Estimates for ideal, clean interfaces

Mg(0001)/HfO$_2$(001) (tetragonal zirconia structure) interface by ML-predicted r2SCAN+rVV10 (remark: this method failed a lab check: a work of adhesion's change between two substrates) => work of separation W$_{sep}$ 0.88 J m⁻²
bcc Mo(110) on top of orthorhombic Hf$_3$AlN(010) by ML-predicted r2SCAN+rVV10 => work of separation W$_{sep}$ 4.93 J m⁻²
monoclinic TaSe$_3$(001) on top of rhombohedral NiS(11$\bar{2}$0) by ML-predicted r2SCAN+rVV10 => work of separation W$_{sep}$ 0.46 J m⁻²
cubic LuPd(110) on top of fcc Ag(111) by ML-predicted r2SCAN+rVV10 => work of separation W$_{sep}$ 2.3 J m⁻²
tetragonal Cr$_5$B$_3$(001) on top of L10 NbIr(100) by ML-predicted r2SCAN+rVV10 => work of separation W$_{sep}$ 5.47 J m⁻²
R-3m NaScO2(0001) on Cmc21 Si2N2O(100) by ML-predicted r2SCAN+rVV10 => work of separation W$_{sep}$ 1.18 J m⁻²
CsCl-type PrCd(100) on top of orthorhombic HfSi(110) by ML-predicted r2SCAN+rVV10 => work of separation W$_{sep}$ 2.49 J m⁻²
fcc Cu(100) on top of hexagonal MgTe(11$\bar{2}$0) by ML-predicted r2SCAN+rVV10 (remark: this method failed a lab check: work of separation) => work of separation W$_{sep}$ 1.09 J m⁻²
ε-Cu$_{15}$Si$_4$(110) on top of tetragonal Ni$_2$B(101) by ML-predicted r2SCAN+rVV10 => work of separation W$_{sep}$ 3.84 J m⁻²
tetragonal MnGa(001) on top of trigonal IrGe$_4$(10$\bar{1}$1) by ML-predicted r2SCAN+rVV10 => work of separation W$_{sep}$ 2.91 J m⁻²
Fm-3m ScB12(110) on I4/mmm TiGa3(001) by ML-predicted r2SCAN+rVV10 => work of separation W$_{sep}$ 3.64 J m⁻²
Al(111)/Si$_2$N$_2$O(110) (sinoite structure) interface by ML-predicted r2SCAN+rVV10 (remark: this method failed its lab check) => work of separation W$_{sep}$ 1.68 J m⁻²
orthorhombic CaAg(010) on top of cubic Na$_2$Se(111) by ML-predicted r2SCAN+rVV10 (remark: this method failed a lab check: work of separation) => work of separation W$_{sep}$ 0.57 J m⁻²
tetragonal ZnSiAs$_2$(110) on top of cubic GaAs(100) by ML-predicted r2SCAN+rVV10 => work of separation W$_{sep}$ 1.2 J m⁻²
L12 Ni$_3$Si(100) on top of ZrSi2-type HfGe$_2$(010) by ML-predicted r2SCAN+rVV10 => work of separation W$_{sep}$ 4.27 J m⁻²
C2/c ZnSiO3(110) on Pnma Sr3GeO(010) by ML-predicted r2SCAN+rVV10 => work of separation W$_{sep}$ 1.16 J m⁻²
orthorhombic W$_2$C(010) on top of cubic SrF$_2$(111) by ML-predicted r2SCAN+rVV10 (remark: this method failed a lab check: work of separation) => work of separation W$_{sep}$ 1.08 J m⁻²
cubic Co$_2$MnSi(110) on top of hexagonal NiSb(0001) by ML-predicted r2SCAN+rVV10 => work of separation W$_{sep}$ 3.36 J m⁻²
cubic BeS(110) on top of tetragonal Zr$_3$GeO$_8$(001) by ML-predicted r2SCAN+rVV10 => work of separation W$_{sep}$ 1.12 J m⁻²
tetragonal Mo$_5$Si$_3$(100) on top of β-WP$_2$(010) by ML-predicted r2SCAN+rVV10 => work of separation W$_{sep}$ 3.55 J m⁻²
tetragonal RbAlF$_4$(001) on top of tetragonal BaSe$_3$(001) by ML-predicted r2SCAN+rVV10 => work of separation W$_{sep}$ 0.15 J m⁻²
V(110)/TiAl-ended Ti$_3$AlN(001) (antiperovskite structure) interface by ML-predicted r2SCAN+rVV10 (remark: this method has passed no lab check, and failed one on pairs that react) => work of separation W$_{sep}$ 3.72 J m⁻²
Pmn21 Ag3PS4(010) on F-43m AlP(111)B by ML-predicted r2SCAN+rVV10 => work of separation W$_{sep}$ 0.53 J m⁻²
ZrSi2-type HfGe$_2$(010) on top of orthorhombic K$_2$Se$_3$(110) by ML-predicted r2SCAN+rVV10 (remark: this method failed a lab check: work of separation) => work of separation W$_{sep}$ 0.75 J m⁻²